All values below are estimates from a machine-learned model of what the named method would give, not calculations or measurements. Some random noise has been added.

Modelling a single arsenic atom replacing Si located at the Si(001)/Pt2Ge boundary (remark: an idealized interface) with ML-estimated r²SCAN, one finds that the dopant segregation energy (best interface site relative to the semiconductor interior, negative if the interface is preferred) is about -0.7 eV.
Within ML-estimated r²SCAN, the segregation energy per dopant atom for the Ru2Si/SiGe(110) heterointerface hosting a single tantalum interstitial (remark: an idealized interface) comes to -2.5 eV.
Going by ML-estimated r²SCAN, the interfacial segregation energy (energy at the preferred interface site, taking the semiconductor interior as zero) for TiN on Ge(001) with fluorine at an interstitial site at the interface (remark: an idealized interface) should be -2.7 eV.
Note that the ML-estimated r²SCAN interface segregation energy for substitutional gallium placed at the Zn-on-Si(001) interface (remark: an idealized interface) is about -0.9 eV.
The ML-estimated r²SCAN result for the segregation energy (final minus initial energy as the dopant leaves the semiconductor interior for the best interface site) of the B_i defect in the interfacial region of TiAl/Si(110) (remark: an idealized interface) is about -3.6 eV.
Within ML-estimated r²SCAN, the dopant segregation energy for an interstitial tantalum atom at the boundary between Ge(110) and a film of ErSi (remark: an idealized interface) comes to -3.44 eV.
Property: energy of segregation (dopant at the optimal interface site minus dopant in the semiconductor); system: an interface between Ga and Si(001) containing the ruthenium interstitial (remark: an idealized interface); ML-estimated r²SCAN value: -1.5 eV.
Here the bulk-to-interface transfer energy (dopant energy at the best interface site minus that in the semiconductor) for one boron atom in an interstitial position at the interface between ScPd3 and Si(001) (remark: an idealized interface) is given by ML-estimated r²SCAN as -2.51 eV.
The short answer is that the ML-estimated r²SCAN dopant segregation energy (positive if the dopant prefers the semiconductor interior to every interface site) for interstitial carbon at the junction of Ni3Sb and Si(001) (remark: an idealized interface) is -1.8 eV.
Here the best-site segregation energy (interface minus semiconductor interior) for substitutional boron on the Si site at the boundary between SiGe(110) and a film of Nb3Au2 (remark: an idealized interface) is given by ML-estimated r²SCAN as about -1.62 eV.
At the ML-estimated r²SCAN level, the segregation energy per atom (most stable interface position minus a position inside the semiconductor) for the TiN/Ge(110) interface with one beryllium atom in place of a host Ge atom (remark: an idealized interface) is about -0.2 eV.
Density functional theory with ML-estimated r²SCAN puts the segregation energy (energy change on moving the dopant from inside the semiconductor to its most stable interface site) for substitutional zinc located at the Ge(001)/amorphous Tm0.9Zn0.1O1.45 boundary (remark: an idealized interface; a learned potential made the glass) at about 0.2 eV.
Estimated solute segregation energy (energy with the dopant at its preferred interface site less that with it in the semiconductor) for an interstitial carbon atom located at the Si(110)/ZrMo2 boundary (remark: an idealized interface) (ML-estimated r²SCAN): -2.53 eV.
System: the As_Si substitutional defect at the Si(111) face beneath a layer of TiAl3 (D022) (remark: an idealized interface); functional: ML-estimated r²SCAN; best-site segregation energy: -1.4 eV.
If ML-estimated r²SCAN is used for the carbon interstitial where Gd3Si5 meets Ge(111) (remark: an idealized interface), the resulting best-site segregation energy (interface minus semiconductor interior) is -3.4 eV.
Checked the ML-estimated r²SCAN best-site segregation energy (interface minus semiconductor interior) for an extra fluorine atom between lattice sites at the buried interface of amorphous In0.8Nb0.2O1.7-covered Si(001) (remark: an idealized interface; a learned potential made the glass) and got -2.6 eV.
The ML-estimated r²SCAN dopant segregation energy for the Au_i defect at the buried interface of Ta2B-covered Si(001) (remark: an idealized interface) is -2.0 eV.
System: gallium on a host lattice site at the interface between WGe2 (MoSi2 type) and Si(111) (remark: an idealized interface); functional: ML-estimated r²SCAN; segregation energy (negative when the best interface site is more stable than a site inside the semiconductor): about -1.0 eV.
